Throughout this document, values are a machine-learned model's estimates of what the named functional would produce, not calculations or measurements. Some random noise has been added.

System: a layer of CuAu(101) on a substrate of 4H-structured silicon carbide (10-10) with a sheet density of 4.8e14 phosphorus atoms per cm² sandwiched between them (remark: this method failed its lab check); functional: surrogate r2SCAN+rVV10; interfacial work of separation: 1.6 J/m^2.
We report the surrogate r2SCAN relaxed work of separation for tin(100) bonded to C54-structured titanium disilicide (010) with a sheet density of 1.1e15 zirconium atoms per cm² in between (remark: not checked against measurements) as 2.5 J/m^2.
For strontium(001) on Ti-terminated titanium diboride (0001) with 4.5e14 carbon atoms per square centimetre trapped beneath the film (remark: this method has passed no lab check, and failed one on pairs that react), we find the surrogate r2SCAN+rVV10 relaxed separation work to be 1.7 J/m^2.
Note that the surrogate r2SCAN+rVV10 separation energy per unit area (after relaxation, impurity kept on the side that minimizes the energy) for the platinum(111)/lithium niobate (11-20) boundary decorated with carbon at 12.2 atoms per nm² (remark: this method failed a lab check: a work of adhesion's change between two substrates) is 1.3 J/m^2.
The surrogate r2SCAN number for the relaxed separation work of the nickel(001)-on-magnesium gallate (001) interface carrying 8.7e14 atoms/cm² of chlorine (remark: not checked against measurements) is 0.0 J/m^2.
[surrogate r2SCAN+rVV10] The work of separation (relaxed separated slabs minus the joined interface, per unit area, with the impurity on its preferred side) for aluminum(001) in contact with rutile-structured titanium dioxide (110) across an interface containing a sheet density of 1.3e15 oxygen atoms per cm² (remark: this method failed a lab check: a work of adhesion's change between two substrates) is 2.7 J/m^2.
Using surrogate r2SCAN+rVV10, we find that the impurity-modified work of separation for tantalum(110)/palladium silicide (10-11) with sulfur at a dose of 1.3e15 cm^-2 between film and substrate (remark: this method has passed no lab check, and failed one on pairs that react) is 1.0 J/m^2.
Here the film-substrate work of separation (including relaxation, with the impurity remaining on the surface where it is more stable) for an interface holding 1.3e15 atoms/cm² of chlorine between chromium(110) and tungsten monoboride (112) (remark: this method has passed no lab check, and failed one on pairs that react) is given by surrogate r2SCAN+rVV10 as about 0.9 J/m^2.
The surrogate r2SCAN+rVV10 work of separation (relaxed, with the impurity staying on whichever surface gives the lower energy) for Hf-terminated strontium hafnate (101) covered first with 0.89 ML of oxygen and then with molybdenum(110) (remark: this method failed a lab check: a work of adhesion's change between two substrates) is 1.2 J/m^2.
The short answer is that the surrogate r2SCAN+rVV10 relaxed interfacial work of separation for the chromium(110)/rutile-structured germanium dioxide (110) junction incorporating 2.8 atoms of chlorine per square nanometre (remark: this method failed a lab check: a work of adhesion's change between two substrates) is about 0.5 J/m^2.
Question: For the copper(111)/B-terminated tantalum diboride (0001) stack with 12.1 atoms of hydrogen per square nanometre between the layers (remark: this method has passed no lab check, and failed one on pairs that react), what is the relaxed work of separation (impurity left on the energetically preferred surface) in surrogate r2SCAN+rVV10? Answer: 0.74 J/m^2.
If surrogate r2SCAN+rVV10 is used for titanium nitride (001) deposited over 3.1 atoms/nm² of phosphorus on Ti-terminated Ti2AlC(0001) (remark: this method has passed no lab check, and failed one on pairs that react), the resulting work of separation after relaxation is 1.1 J/m^2.
The table lists the surrogate r2SCAN film-substrate work of separation (including relaxation, with the impurity remaining on the surface where it is more stable) for silver(111) on Al-terminated Ti2AlC(0001) with 3.1e14 atoms/cm² of fluorine between them (remark: not checked against measurements) as about 1.4 J/m^2.
Q: What is the surrogate r2SCAN relaxed work of separation for tungsten(110) deposited over an amount of magnesium equivalent to 0.91 ML on tungsten disilicide (101) (remark: not checked against measurements)? A: 2.44 J/m^2.
The surrogate r2SCAN functional places the work of separation after relaxation for the lead(001)/Sn-terminated zirconium tin carbide (0001) boundary decorated with 4.4 atoms of zirconium per square nanometre (remark: not checked against measurements) at about 1.7 J/m^2.
